# Surrogate-model predictions for real and hypothetical materials (not calculations)

ML-DFT-r2SCAN run on NbAu8Al2 [C2/m, no. 12] finished: Drude plasma energy ħΩ_p = 3.9 eV
ML-r²SCAN+rVV10 run on bilayer PdS2 (remark: this method failed a lab check) finished: reversible work of separation per unit interface area = 0.40 J/m2
ML-DFT-r2SCAN run on amorphous Co53H27N14C6 at 1.741 g/cm³ (remark: a learned potential made the glass) finished: ε(0) = 12
ML-HSE06+SOC run on interface of GaSb with InAs0.125P0.875 grown on GaSb(001) (remark: this method failed a lab check) finished: ΔEv (GaSb relative to InAs0.125P0.875) = 0.8 eV